Ga₀.₈₁₂₅Al₀.₁₈₇₅As/Al₀.₃₇₅Ga₀.₆₂₅As₀.₅P₀.₅, coherently strained to (001)-oriented GaAs by ML-HSE06+SOC (remark: this method failed a lab check) -> valence band offset of Al₀.₁₈₇₅Ga₀.₈₁₂₅As with respect to Al₀.₃₇₅Ga₀.₆₂₅As₀.₅P₀.₅ 0.27 eV
AlP/GaP₀.₈₇₅As₀.₁₂₅, coherently strained to (001)-oriented GaAs by ML-HSE06+SOC (remark: this method failed a lab check) -> valence band offset of AlP with respect to GaAs₀.₁₂₅P₀.₈₇₅ -0.67 eV
AlP₀.₆₂₅As₀.₃₇₅/GaAs₀.₁₂₅P₀.₆₂₅Sb₀.₂₅, coherently strained to (001)-oriented GaAs by ML-HSE06+SOC (remark: this method failed a lab check) -> valence band offset of AlAs₀.₃₇₅P₀.₆₂₅ with respect to GaAs₀.₁₂₅P₀.₆₂₅Sb₀.₂₅ -0.88 eV
Si0.4375Ge0.5625/Si0.5Ge0.5 on InP(001) by ML-HSE06+SOC (remark: this method failed a lab check) -> valence band offset of Si₀.₄₃₇₅Ge₀.₅₆₂₅ with respect to Si₀.₅Ge₀.₅ 0.04 eV
Ge₀.₁₈₇₅Si₀.₈₁₂₅/Ge₀.₅₃₁₂₅Si₀.₄₆₈₇₅, coherently strained to (001)-oriented Si₀.₇₅Ge₀.₂₅ by ML-HSE06+SOC (remark: this method failed a lab check) -> valence band offset of Si₀.₈₁₂₅Ge₀.₁₈₇₅ with respect to Si₀.₄₆₈₇₅Ge₀.₅₃₁₂₅ -0.33 eV
In0.75Al0.25As0.8125P0.1875/AlSb on InAs0.625P0.375(001) by ML-HSE06+SOC (remark: this method failed a lab check) -> valence band offset of In₀.₇₅Al₀.₂₅As₀.₈₁₂₅P₀.₁₈₇₅ with respect to AlSb -0.49 eV
MgSe/AlAs0.375Sb0.625 on InAs(110) by ML-HSE06+SOC (remark: this method failed a lab check) -> valence band offset of MgSe with respect to AlAs₀.₃₇₅Sb₀.₆₂₅ -2.07 eV
GaSb₀.₈₁₂₅As₀.₁₈₇₅/In₀.₈₁₂₅Al₀.₁₈₇₅As₀.₃₁₂₅P₀.₆₈₇₅, coherently strained to (001)-oriented In₀.₄₃₇₅Al₀.₅₆₂₅As₀.₃₇₅P₀.₆₂₅ by ML-HSE06+SOC (remark: this method failed a lab check) -> valence band offset of GaAs₀.₁₈₇₅Sb₀.₈₁₂₅ with respect to In₀.₈₁₂₅Al₀.₁₈₇₅As₀.₃₁₂₅P₀.₆₈₇₅ 1.17 eV
Mg₀.₇₅Cd₀.₂₅Se/GaSb₀.₉₃₇₅As₀.₀₆₂₅, coherently strained to (001)-oriented Hg₀.₂₅Mg₀.₇₅Se by ML-HSE06+SOC (remark: this method failed a lab check) -> valence band offset of Cd₀.₂₅Mg₀.₇₅Se with respect to GaAs₀.₀₆₂₅Sb₀.₉₃₇₅ -2.18 eV
ZnS0.1875Se0.8125/Hg0.125Mg0.875S on GaAs(001) by ML-HSE06+SOC (remark: this method failed a lab check) -> valence band offset of ZnS₀.₁₈₇₅Se₀.₈₁₂₅ with respect to Hg₀.₁₂₅Mg₀.₈₇₅S 1.14 eV
In₀.₄₃₇₅Al₀.₁₂₅Ga₀.₄₃₇₅P/In₀.₃₇₅Al₀.₆₂₅As₀.₁₂₅P₀.₈₇₅, coherently strained to (110)-oriented GaAs by ML-HSE06+SOC (remark: this method failed a lab check) -> valence band offset of In₀.₄₃₇₅Al₀.₁₂₅Ga₀.₄₃₇₅P with respect to In₀.₃₇₅Al₀.₆₂₅As₀.₁₂₅P₀.₈₇₅ 0.17 eV
In₀.₆₈₇₅Ga₀.₃₁₂₅As₀.₁₈₇₅Sb₀.₈₁₂₅/AlSb₀.₈₇₅As₀.₁₂₅, coherently strained to (001)-oriented InP by ML-HSE06+SOC (remark: this method failed a lab check) -> valence band offset of In₀.₆₈₇₅Ga₀.₃₁₂₅As₀.₁₈₇₅Sb₀.₈₁₂₅ with respect to AlAs₀.₁₂₅Sb₀.₈₇₅ 0.61 eV
In0.875Al0.125As0.1875P0.8125/In0.375Al0.625As0.5Sb0.5 on AlAs0.25Sb0.75(001) by ML-HSE06+SOC (remark: this method failed a lab check) -> valence band offset of In₀.₈₇₅Al₀.₁₂₅As₀.₁₈₇₅P₀.₈₁₂₅ with respect to In₀.₃₇₅Al₀.₆₂₅As₀.₅Sb₀.₅ -0.38 eV
Ga₀.₁₈₇₅Al₀.₈₁₂₅Sb/Al₀.₆₂₅Ga₀.₃₇₅As₀.₀₆₂₅Sb₀.₉₃₇₅, coherently strained to (110)-oriented InP₀.₅₆₂₅Sb₀.₄₃₇₅ by ML-HSE06+SOC (remark: this method failed a lab check) -> valence band offset of Al₀.₈₁₂₅Ga₀.₁₈₇₅Sb with respect to Al₀.₆₂₅Ga₀.₃₇₅As₀.₀₆₂₅Sb₀.₉₃₇₅ -0.08 eV
Ga₀.₈₇₅Al₀.₁₂₅P/Al₀.₆₂₅Ga₀.₃₇₅As₀.₁₂₅P₀.₈₇₅, coherently strained to (001)-oriented AlAs₀.₀₆₂₅P₀.₉₃₇₅ by ML-HSE06+SOC (remark: this method failed a lab check) -> valence band offset of Al₀.₁₂₅Ga₀.₈₇₅P with respect to Al₀.₆₂₅Ga₀.₃₇₅As₀.₁₂₅P₀.₈₇₅ 0.24 eV
Al0.1875Ga0.8125N/In0.3125Al0.625Ga0.0625N on ZnO(0001) by ML-HSE06+SOC (remark: this method failed a lab check) -> valence band offset of Al₀.₁₈₇₅Ga₀.₈₁₂₅N with respect to In₀.₃₁₂₅Al₀.₆₂₅Ga₀.₀₆₂₅N -0.03 eV
In0.5Al0.5As/AlSb on InP(001) by ML-HSE06+SOC (remark: this method failed a lab check) -> valence band offset of In₀.₅Al₀.₅As with respect to AlSb -0.75 eV
Ga₀.₀₆₂₅Al₀.₉₃₇₅Sb/InSb₀.₄₃₇₅P₀.₅₆₂₅, coherently strained to (001)-oriented GaSb by ML-HSE06+SOC (remark: this method failed a lab check) -> valence band offset of Al₀.₉₃₇₅Ga₀.₀₆₂₅Sb with respect to InP₀.₅₆₂₅Sb₀.₄₃₇₅ 0.00 eV
Al₀.₅₆₂₅In₀.₄₃₇₅As/Al₀.₄₃₇₅Ga₀.₅₆₂₅As₀.₃₁₂₅P₀.₆₈₇₅, coherently strained to (001)-oriented AlAs₀.₀₆₂₅P₀.₉₃₇₅ by ML-HSE06+SOC (remark: this method failed a lab check) -> valence band offset of In₀.₄₃₇₅Al₀.₅₆₂₅As with respect to Al₀.₄₃₇₅Ga₀.₅₆₂₅As₀.₃₁₂₅P₀.₆₈₇₅ 0.56 eV
InSb/Al₀.₅₆₂₅In₀.₄₃₇₅Sb, coherently strained to (110)-oriented InAs by ML-HSE06+SOC (remark: this method failed a lab check) -> valence band offset of InSb with respect to In₀.₄₃₇₅Al₀.₅₆₂₅Sb 0.42 eV
GaSb₀.₆₈₇₅P₀.₃₁₂₅/In₀.₁₂₅Al₀.₆₂₅Ga₀.₂₅Sb, coherently strained to (001)-oriented GaSb by ML-HSE06+SOC (remark: this method failed a lab check) -> valence band offset of GaP₀.₃₁₂₅Sb₀.₆₈₇₅ with respect to In₀.₁₂₅Al₀.₆₂₅Ga₀.₂₅Sb 0.15 eV
Cd₀.₆₈₇₅Zn₀.₃₁₂₅Se/AlAs, coherently strained to (001)-oriented AlSb by ML-HSE06+SOC (remark: this method failed a lab check) -> valence band offset of Zn₀.₃₁₂₅Cd₀.₆₈₇₅Se with respect to AlAs -0.60 eV
AlP₀.₆₈₇₅As₀.₃₁₂₅/In₀.₅₆₂₅Al₀.₄₃₇₅As₀.₇₅Sb₀.₂₅, coherently strained to (110)-oriented GaAs₀.₄₃₇₅P₀.₅₆₂₅ by ML-HSE06+SOC (remark: this method failed a lab check) -> valence band offset of AlAs₀.₃₁₂₅P₀.₆₈₇₅ with respect to In₀.₅₆₂₅Al₀.₄₃₇₅As₀.₇₅Sb₀.₂₅ -1.44 eV
In0.125Ga0.875Sb/Al0.4375Ga0.5625Sb on InP(001) by ML-HSE06+SOC (remark: this method failed a lab check) -> valence band offset of In₀.₁₂₅Ga₀.₈₇₅Sb with respect to Al₀.₄₃₇₅Ga₀.₅₆₂₅Sb 0.25 eV
Sn₀.₁₂₅Ge₀.₈₇₅/Ge₀.₄₀₆₂₅Si₀.₅₉₃₇₅, coherently strained to (001)-oriented Si₀.₇₅Ge₀.₂₅ by ML-HSE06+SOC (remark: this method failed a lab check) -> valence band offset of Ge₀.₈₇₅Sn₀.₁₂₅ with respect to Si₀.₅₉₃₇₅Ge₀.₄₀₆₂₅ 0.90 eV
Ga₀.₇₅In₀.₂₅N/Al₀.₉₃₇₅In₀.₀₆₂₅N, coherently strained to (0001)-oriented AlN by ML-HSE06+SOC (remark: this method failed a lab check) -> valence band offset of In₀.₂₅Ga₀.₇₅N with respect to In₀.₀₆₂₅Al₀.₉₃₇₅N 1.04 eV
InP₀.₅₆₂₅As₀.₄₃₇₅/Ga₀.₆₈₇₅In₀.₃₁₂₅As, coherently strained to (001)-oriented GaAs by ML-HSE06+SOC (remark: this method failed a lab check) -> valence band offset of InAs₀.₄₃₇₅P₀.₅₆₂₅ with respect to In₀.₃₁₂₅Ga₀.₆₈₇₅As -0.10 eV
Zn₀.₃₇₅Cd₀.₃₁₂₅Mg₀.₃₁₂₅Se/In₀.₇₅Ga₀.₂₅As₀.₃₁₂₅P₀.₆₈₇₅, coherently strained to (001)-oriented In₀.₇₅Al₀.₂₅As by ML-HSE06+SOC (remark: this method failed a lab check) -> valence band offset of Zn₀.₃₇₅Cd₀.₃₁₂₅Mg₀.₃₁₂₅Se with respect to In₀.₇₅Ga₀.₂₅As₀.₃₁₂₅P₀.₆₈₇₅ -0.84 eV
Hg₀.₁₈₇₅Zn₀.₈₁₂₅S₀.₃₇₅Te₀.₆₂₅/Al₀.₆₂₅In₀.₃₇₅As, coherently strained to (001)-oriented InP by ML-HSE06+SOC (remark: this method failed a lab check) -> valence band offset of Hg₀.₁₈₇₅Zn₀.₈₁₂₅S₀.₃₇₅Te₀.₆₂₅ with respect to In₀.₃₇₅Al₀.₆₂₅As 0.10 eV
In0.5Ga0.5As/AlAs0.75Sb0.25 on InP(001) by ML-HSE06+SOC (remark: this method failed a lab check) -> valence band offset of In₀.₅Ga₀.₅As with respect to AlAs₀.₇₅Sb₀.₂₅ 0.17 eV
Cd₀.₃₇₅Mg₀.₆₂₅S₀.₀₆₂₅Te₀.₉₃₇₅/Hg₀.₂₅Zn₀.₀₆₂₅Cd₀.₆₈₇₅Te, coherently strained to (001)-oriented CdS₀.₁₈₇₅Te₀.₈₁₂₅ by ML-HSE06+SOC (remark: this method failed a lab check) -> valence band offset of Cd₀.₃₇₅Mg₀.₆₂₅S₀.₀₆₂₅Te₀.₉₃₇₅ with respect to Hg₀.₂₅Zn₀.₀₆₂₅Cd₀.₆₈₇₅Te -0.60 eV
In0.1875Ga0.8125Sb/In0.0625Ga0.9375As0.25Sb0.75 on GaSb(001) by ML-HSE06+SOC (remark: this method failed a lab check) -> valence band offset of In₀.₁₈₇₅Ga₀.₈₁₂₅Sb with respect to In₀.₀₆₂₅Ga₀.₉₃₇₅As₀.₂₅Sb₀.₇₅ 0.10 eV